Au(111) on Hf-ended SrHfO3(010) (orthorhombic perovskite structure) by ML-r²SCAN+rVV10 (remark: this method failed a lab check) → work of separation W_sep 0.97 J/m2
Pd(111) on Si-ended Mo5Si3(110) (W5Si3 structure) by ML-r²SCAN+rVV10 (remark: this method failed a lab check) → work of separation W_sep 4.02 J/m2
TiN(001) on top of YVO4(100) by ML-r²SCAN+rVV10 (remark: this method failed a lab check) → work of separation W_sep 0.93 J/m2
Sb(0001) on RuB2(210) (ruthenium diboride structure) by ML-r²SCAN+rVV10 (remark: this method failed a lab check) → work of separation W_sep 1.24 J/m2
Rh(111) on top of V2C(111) by ML-r²SCAN+rVV10 (remark: this method failed a lab check) → work of separation W_sep 4.56 J/m2
Ag(001) on top of LiGaO2(010) by ML-r²SCAN+rVV10 (remark: this method failed a lab check) → work of separation W_sep 0.93 J/m2
Ba(110) on top of N-terminated Ti3AlN(111) by ML-r²SCAN+rVV10 (remark: this method failed a lab check) → work of separation W_sep 1.85 J/m2
Ag(111) on top of VSi2(11−21) by ML-r²SCAN+rVV10 (remark: this method failed a lab check) → work of separation W_sep 2.06 J/m2
Zn(0001) on NaTaO3(120) (orthorhombic perovskite structure) by ML-r²SCAN+rVV10 (remark: this method failed a lab check) → work of separation W_sep 0.42 J/m2
Al(001) on top of Ta-terminated TaB2(0001) by ML-r²SCAN+rVV10 (remark: this method failed a lab check) → work of separation W_sep 4.31 J/m2
Ni(001) on LiCl(001) (rock salt structure) by ML-r²SCAN+rVV10 (remark: this method failed a lab check) → work of separation W_sep 0.56 J/m2
Pb(001) on VSi2(11−21) (C40 structure) by ML-r²SCAN+rVV10 (remark: this method failed a lab check) → work of separation W_sep 1.25 J/m2
Zr(0001) on Nb2C(01−11) (anti-CdI2 structure) by ML-r²SCAN+rVV10 (remark: this method failed a lab check) → work of separation W_sep 4.02 J/m2
Ta(110) on top of VC(001) by ML-r²SCAN+rVV10 (remark: this method failed a lab check) → work of separation W_sep 4.21 J/m2
Ni(001) on top of B-terminated NbB2(0001) by ML-r²SCAN+rVV10 (remark: this method failed a lab check) → work of separation W_sep 4.88 J/m2
Pt3Sn(111) on top of Ti-terminated Ti5Si3(10−11) by ML-r²SCAN+rVV10 (remark: this method failed a lab check) → work of separation W_sep 4.19 J/m2
NiAl(110) on top of rock salt-type TaN(110) by ML-r²SCAN+rVV10 (remark: this method failed a lab check) → work of separation W_sep 3.32 J/m2
Cu(001) on top of anatase-type TiO2(101) by ML-r²SCAN+rVV10 (remark: this method failed a lab check) → work of separation W_sep 0.95 J/m2
Au(001) on top of MgCO3(10−14) by ML-r²SCAN+rVV10 (remark: this method failed a lab check) → work of separation W_sep 0.47 J/m2
Ni(001) on top of Mo2C(111) by ML-r²SCAN+rVV10 (remark: this method failed a lab check) → work of separation W_sep 4.08 J/m2
Ag(001) on top of VSi2(0001) by ML-r²SCAN+rVV10 (remark: this method failed a lab check) → work of separation W_sep 2.10 J/m2
Rh(111) on top of Si-terminated Ti3SiC2(0001) by ML-r²SCAN+rVV10 (remark: this method failed a lab check) → work of separation W_sep 4.99 J/m2
Au(001) on NiGe(210) (MnP structure) by ML-r²SCAN+rVV10 (remark: this method failed a lab check) → work of separation W_sep 2.28 J/m2
Zn(0001) on top of Mo-terminated Mo3Si(001) by ML-r²SCAN+rVV10 (remark: this method failed a lab check) → work of separation W_sep 2.70 J/m2
Fe(110) on top of bixbyite-type In2O3(110) by ML-r²SCAN+rVV10 (remark: this method failed a lab check) → work of separation W_sep 2.32 J/m2
Cu3Au(111) on MoSi-ended Mo3Si(001) (A15 structure) by ML-r²SCAN+rVV10 (remark: this method failed a lab check) → work of separation W_sep 3.25 J/m2
TiAl(101) on top of WB(112) by ML-r²SCAN+rVV10 (remark: this method failed a lab check) → work of separation W_sep 4.10 J/m2
NiAl(110) on top of LaGaO3(010) by ML-r²SCAN+rVV10 (remark: this method failed a lab check) → work of separation W_sep 2.23 J/m2
Li(110) on HfSi2(101) (C49 structure) by ML-r²SCAN+rVV10 (remark: this method failed a lab check) → work of separation W_sep 2.03 J/m2
Y(0001) on top of WSi2(001) by ML-r²SCAN+rVV10 (remark: this method failed a lab check) → work of separation W_sep 3.68 J/m2
Au(111) on top of Ti-terminated Ti2SnC(0001) by ML-r²SCAN+rVV10 (remark: this method failed a lab check) → work of separation W_sep 4.35 J/m2
Ti(0001) on top of Ta2Si(112) by ML-r²SCAN+rVV10 (remark: this method failed a lab check) → work of separation W_sep 4.48 J/m2